Values estimated by a neural network for real and hypothetical materials (not first-principles results):

When the (151) surface of AcSbO2Se in Cmcm (from the bulk band edges) is calculated with ML-HSE06, the valence band maximum below the vacuum level is 5.10 eV.

When a (1 1 0)-oriented Ra₂ZnWO₆ surface in No. 225 (from the bulk band edges) is calculated with ML-r2SCAN, the valence band maximum below the vacuum level is 6.22 eV.

We ran ML-r2SCAN+U on a (1 1 0)-oriented CaMnF₅ surface in No. 15 (from the bulk band edges) and found that its valence band maximum below the vacuum level is 7.15 eV.

We ran ML-HSE06 on a (0 0 1)-oriented Na₇Fe₃O₈ surface in No. 2 (from the bulk band edges) and found that its valence band maximum below the vacuum level is 4.36 eV.